formula, space group, functional, average electron effective mass [m0]
C12H8O4, P-1, ML-r²SCAN+rVV10, 3.3